Machine-learning estimates, not calculations

Compound  Method  Ideal work of separation [J m-2]
BaGeF6 (01-12)/AlGaAs2 (100) [zincblende (110)]  estimated r2SCAN+rVV10  0.6